Predictions of a model fitted to DFT for possibly hypothetical materials (not first-principles results):

We ran ML-r2SCAN meta-GGA on Zr3Au in Pm-3n, #223 and found that its elastic constant C12 is 71 GPa.